Machine-learning estimates, not calculations

| crystal | method | remark | work of separation per unit area [J/m^2] |
|---|---|---|---|
| Fm-3m Rh(100) on P63/mmc NiAs(10-10) | surrogate r²SCAN+rVV10 | - | 3.5 |
| Pbam Ru5Si3(100) on P-3m1 CaO2H2(0001) | surrogate r²SCAN+rVV10 | this method failed a lab check: work of separation | 0.72 |
| cubic Ge(100)/orthorhombic BaZnOS(010) stack | surrogate r²SCAN+rVV10 | - | 0.69 |
| cubic Laves phase MgCu₂(111)/face-centered cubic Rh(111) stack | surrogate r²SCAN+rVV10 | - | 4 |
| orthorhombic GeS(001)/α-GaGeTe(0001) stack | surrogate r²SCAN+rVV10 | - | 0.22 |
| tetragonal FePt(101)/tetragonal Cu₂HgGeS₄(001) stack | surrogate r²SCAN+rVV10 | this method failed a lab check: work of separation | 1.72 |
| B2 PrHg(110)/orthorhombic LiC(101) stack | surrogate r²SCAN+rVV10 | this method failed a lab check: work of separation | 0.86 |
| A15 Nb₃Au(110)/rhombohedral Sr₃P₂O₈(011̄2) stack | surrogate r²SCAN+rVV10 | this method failed a lab check: work of separation | 1.76 |
| orthorhombic V₃B₄(112)/trigonal MgO₂H₂(0001) stack | surrogate r²SCAN+rVV10 | this method failed a lab check: work of separation | 0.45 |
| orthorhombic ZnGeN₂(010)/columbite-type MgNb₂O₆(100) stack | surrogate r²SCAN+rVV10 | - | 1.53 |
| tetragonal TaMoN(001)/cubic Si(100) stack | surrogate r²SCAN+rVV10 | this method failed a lab check: work of separation | 1.64 |
| D019 Ti₃Al(0001)/hexagonal YGa₂(101̄1) stack | surrogate r²SCAN+rVV10 | - | 2.95 |